Machine-learning estimates, not calculations

Within estimated DFT-HSE06, the K–Mn complex (K_Hf–Mn_i) in monoclinic hafnium dioxide (space group P2_1/c, monoclinic) is found to have an E_bind ((K_Hf-Mn_i)′′′′ formed from K_Hf′′′ + Mn_i′, energy cost of separating the pair) of -0.24 eV.

Within ML-DFT-r2SCAN, C-vacancy-assisted migration of C-site Hf in 3C-carborundum (space group F-43m, cubic) (q=-2) is found to have a migration barrier of 4.65 eV.